Estimates, from a fitted model

# ML-estimated band gap energy [eV]; ML-estimated melting temperature [K]; ML-estimated room-temperature thermal conductivity [W/(m K)]; ML-estimated formation enthalpy [eV/atom]; ML-estimated mean atomic volume [Å³]
K2NaScCl6 | 5.2 930 1.32 -2.3 27
Li₂NiSi₀.₀₃Sn₂.₉₇S₈ | 1.3 1000 1.16 -0.74 20
AgP₀.₉₈V₀.₀₂S₃ | 2.0 750 0.89 -0.29 22
MnBi1.97Ga0.03Te4 | 0.17 920 1.33 -0.28 32
Gd0.25Tb0.75H2NO5 | 4.7 860 1.45 -1.6 10.1
Hg₃La₂N₁₆Si₉ | 3.4 1900 4.92 -1.0 12.1
Ge₀.₂₄Pb₀.₉Se₀.₇₆S₀.₁ | 0.63 860 0.446 -0.39 28
FLaO₄W | 4.1 1500 1.98 -3.1 13.9
Cr₀.₂₅Fe₀.₇₅I₃ | 1.9 650 0.74 -0.38 36
CsSn₀.₀₅Ge₀.₉₅Br₃ | 2.4 690 0.451 -1.3 36
Ga₁.₈Cu₀.₀₆Se₂.₉₄ | 2.0 1300 2.32 -0.78 25
CsSc(SO3)2 | 5.5 1100 1.80 -2.2 16.5
Al0.6Bi2.4VO7 | 2.6 1200 1.33 -2.0 14.0
LiLa₂TaO₀.₅₄S₅.₄₆ | 1.7 1500 0.97 -2.0 21
NaBeSb₀.₀₁As₀.₉₉ | 1.6 1400 12.3 -0.46 19.0
Ge₀.₁₇TePb₀.₈₃ | 0.29 1100 1.23 -0.32 32
AgAl₂CuS₄ | 3.3 1400 1.32 -1.0 19.6
RbEuTeS4 | 1.6 940 0.92 -1.1 28
B₄Na₆O₉ | 5.8 1200 2.63 -2.5 11.2
KZn₀.₁₅Hg₀.₈₅As | 0.21 890 1.12 -0.40 29
O₃RhY | 1.8 2000 5.5 -2.5 11.3
BeGeS₄Sr | 3.5 1400 1.88 -1.3 22
Cu1.92O0.873Se0.027N0.18 | 2.2 1200 2.01 -0.40 13.1
Ag₂.₇Na₀.₃SBr | 1.3 920 0.258 -0.40 22
RbInW3O8 | 1.4 1700 4.11 -2.1 13.2
Al₆C₆FeK₃ | 1.4 1700 7.1 -0.18 14.5
PrTaN₀.₁₅O₂.₈₅ | 1.1 2300 2.86 -3.2 13.3
La0.2Bi0.8NO4 (space group I41/amd) | 3.5 850 1.12 -0.9 13.7
Ho₂Se₃ (diholmium triselenide) | 2.0 1900 1.98 -2.1 27
NaZnBO3 | 3.2 1300 2.70 -2.3 11.3
AsCu₂KS₄ | 2.2 910 1.25 -0.51 22
K0.04Ga1.96HgS4 | 2.9 1200 1.48 -0.73 22